A fitted model's guesses for materials that may not exist

We ran ML-r²SCAN+rVV10 on the rhombohedral NaErS₂(101̄4)/spinel cobalt(II,III) oxide (100) interface (remark: this method failed a lab check) and found that its work of separation is 1.7 J/m². We ran ML-r²SCAN+rVV10 on the tetragonal PZT 50/50 (100) [perovskite (110)]/hexagonal silicon nitride (101̄0) interface (remark: this method failed a lab check) and found that its work of separation is 2.8 J/m². When F-43m HoAuSn(110) on R-3m CdCN2(01-12) is calculated with ML-r²SCAN+rVV10 (remark: this method failed a lab check), the work of separation is 1.3 J/m². When Pm-3m TmIn3(110) on Pnma SrZrO3(001) is calculated with ML-r²SCAN+rVV10 (remark: this method failed a lab check), the work of separation is 1.6 J/m². We ran ML-r²SCAN+rVV10 on the cubic barium selenide (100)/cubic KHgF₃(110) interface (remark: this method failed a lab check) and found that its work of separation is 1.0 J/m². When the silicon carbide (110) (F4̄3m)/monoclinic hafnium oxide (101̄) interface is calculated with ML-r²SCAN+rVV10 (remark: this method failed a lab check), the work of separation is 2.2 J/m². When P42/mnm ZnF2(110) on R-3c Al2O3(0001) is calculated with ML-r²SCAN+rVV10 (remark: this method failed a lab check), the work of separation is 1.2 J/m². When the PbFCl-type NdSF(001)/cubic strontium oxide (100) interface is calculated with ML-r²SCAN+rVV10 (remark: this method failed a lab check), the work of separation is 0.4 J/m². When the hexagonal Mn₅Ge₃(101̄0)/rhombohedral indium monoselenide (0001) interface is calculated with ML-r²SCAN+rVV10 (remark: this method failed a lab check), the work of separation is 0.6 J/m². We ran ML-r²SCAN+rVV10 on the cubic magnesium ditelluride (100)/rhombohedral antimony triiodide (011̄2) interface (remark: this method failed a lab check) and found that its work of separation is 0.3 J/m². We ran ML-r²SCAN+rVV10 on the orthorhombic antimony selenide (100)/orthorhombic potassium niobate (100) interface, lattice match 2 (remark: this method failed a lab check) and found that its work of separation is 0.3 J/m². When the cubic potassium bromide (110)/tetragonal zinc gallium telluride (100) interface is calculated with ML-r²SCAN+rVV10 (remark: this method failed a lab check), the work of separation is 0.2 J/m². We ran ML-r²SCAN+rVV10 on the orthorhombic disilicon dinitride oxide (100)/tetragonal tungsten trioxide (001) interface, lattice match 2 (remark: this method failed a lab check) and found that its work of separation is 2.0 J/m². We ran ML-r²SCAN+rVV10 on the tetragonal yttrium disilicide (001)/cubic ErAuSn(100) interface (remark: this method failed a lab check) and found that its work of separation is 1.9 J/m². We ran ML-r²SCAN+rVV10 on the rhombohedral RbYS₂(101̄4)/monoclinic niobium pentoxide (100) interface (remark: this method failed a lab check) and found that its work of separation is 0.7 J/m². We ran ML-r²SCAN+rVV10 on the cubic Cu₃Au(111)/orthorhombic lead zirconate (001) interface (remark: this method failed a lab check) and found that its work of separation is 1.2 J/m². We ran ML-r²SCAN+rVV10 on the hexagonal titanium(101̄1)/tetragonal gold(I) iodide (001) interface (remark: this method failed a lab check) and found that its work of separation is 2.1 J/m². We ran ML-r²SCAN+rVV10 on Pm-3m Na3OCl(110) on R-3m B6O(10-11) (remark: this method failed a lab check) and found that its work of separation is 1.2 J/m². When the tetragonal diiron boride (001)/hexagonal gallium nitride (101̄0) interface is calculated with ML-r²SCAN+rVV10 (remark: this method failed a lab check), the work of separation is 2.8 J/m². We ran ML-r²SCAN+rVV10 on the tetragonal Cs₂HgO₂(101)/rhombohedral MgAl₂Se₄(0001) interface (remark: this method failed a lab check) and found that its work of separation is 0.1 J/m². When the cubic scandium fluoride (100)/cubic rubidium auride (110) interface is calculated with ML-r²SCAN+rVV10 (remark: this method failed a lab check), the work of separation is 0.7 J/m². When the hexagonal NbAu₂(101̄0)/β-W(110) interface is calculated with ML-r²SCAN+rVV10 (remark: this method failed a lab check), the work of separation is 5.5 J/m². We ran ML-r²SCAN+rVV10 on the defect chalcopyrite zinc indium telluride (100)/β-W(100) interface (remark: this method failed a lab check) and found that its work of separation is 2.4 J/m². When Pm-3m ScPd3(111) on R-3m Ca2PI(0001) is calculated with ML-r²SCAN+rVV10 (remark: this method failed a lab check), the work of separation is 0.6 J/m².